# A fitted model's guesses (not calculations)

At the ML-HSEsol level, Ag8GeS6 in P2_1 shows an εs of 14.0.
At the ML-r2SCAN+U and HSE06 level, Na4CeB9N3O13 in P2_1/c shows an εs of 7.6.
At the ML-r2SCAN+U, with HSE06's ε∞ level, RbMnW2O8 in C2/c shows an εs of 12.5.
At the ML-r²SCAN level, HgZnSeS in P3m1 shows an εs of 14.8.
According to ML-r²SCAN, Zn2SnHfP4 in I-4 has an εs of 13.1.
According to ML-r²SCAN, Rh2GeO4 in Pnma has an εs of 11.2.
According to ML-r2SCAN+U and HSE06, Ti2Nb2O7 in P2/c has an εs of 22.5.
At the ML-PBEsol+U level, BaCu2O3 in Cmmm shows an εs of 14.2.
At the ML-r²SCAN level, In12Ga4Rh2O15 in Pmn21 shows an εs of 17.9.
At the ML-r²SCAN level, Be2ZnHgTe3Se in P4/mmm shows an εs of 12.1.
According to ML-r2SCAN+rVV10, Sc2CuSbP8S11 in Cm has an εs of 10.8.
At the ML-r2SCAN and r2SCAN+rVV10 level, CsMgScSe3 in Cmcm shows an εs of 12.1.
According to ML-r2SCAN+U and HSE06, Ba3Nb6Si4O26 in P-62m has an εs of 38.9.
At the ML-r2SCAN0 level, KTa(AsO4)2 in C2/m shows an εs of 10.6.
According to ML-r2SCAN and r2SCAN+rVV10, Fr3Sr2LaPaMn3As7 in P2_1/c has an εs of 15.2.
According to ML-r²SCAN, La3Y4ScBi8S24 in R3 has an εs of 31.8.
At the ML-r2SCAN and r2SCAN+rVV10 level, Ge2SiS6 in C2/c shows an εs of 8.3.
At the ML-r²SCAN level, BaSnB2S6 in P2_1/c shows an εs of 13.7.
At the ML-HSEsol level, Be2SiGeAs2N2 in I-42d shows an εs of 9.9.
According to ML-r²SCAN, Ba(IO3)2 in P2_1 has an εs of 9.2.
According to ML-r2SCAN and r2SCAN+rVV10, Ca2ZnSb2 in Cmc21 has an εs of 18.7.
According to ML-r2SCAN+U, with HSE06's ε∞, Zn3Fe20Pd5Ru2O40 in I2_12_12_1 has an εs of 14.6.
According to ML-r²SCAN, Na3NbOS3 in I-4 has an εs of 7.0.
According to ML-r²SCAN, Na2CdHgAsP in P-1 has an εs of 22.5.